Estimates, from a fitted model

Columns: ML-estimated enthalpy of formation [eV per atom]; ML-estimated bulk modulus B [GPa]; ML-estimated highest phonon frequency [wavenumbers]; ML-estimated mean atomic volume [Å³ per atom]; ML-estimated shear modulus [GPa]
strontium nitride Sr3N2 is -0.70 61 426 22.8 27.1
silver oxide AgO4 is 0.10 23.5 1031 13.38 14.4
intermetallic In7Fe3 is 0.00 80 222 19.55 42.0
intermetallic Pd3W is -0.07 235 229 14.56 98
CeOF is -4.1 116 425 15.42 54
BeTeO4 is -1.7 92 953 11.18 67
O4Mo3 is -1.8 176 666 11.40 63
GdIO is -3.0 38.1 482 24.6 23.6
samarium barium oxide Sm2BaO4 is -3.6 110 562 16.57 56
Se9Sb8 is -0.23 40.7 203 27.4 19.1
terbium selenide Tb2Se3 is -2.1 75 212 24.7 34.3
antifluorite Be2Si is -0.08 105 532 11.67 105
aluminum cesium fluoride AlCs4F7 is -3.4 29.0 501 21.2 12.7
palladium phosphide PdP is -0.49 136 421 15.45 48.0
sodium calcium nitride NaCaN is -0.53 66 433 16.92 37.0
Y2PCl3 is -2.3 31.7 315 26.7 19.6
AlBr4Rb is -1.7 9.6 388 36.1 4.83
intermetallic BaCe3Zn35 is -0.24 81 255 16.81 50
magnesium oxide Mg2O is -1.9 85 421 12.89 49.2
SnAl is 0.01 56 261 24.4 27.9
Co2OSi is -0.9 201 536 10.26 90
MnSe3O8 is -1.1 37.9 892 14.17 22.0
calcium cobalt molybdenum oxide Ca2CoMoO6 is -2.5 147 785 11.54 65
Ca(In19O29)2 is -1.9 177 662 12.83 63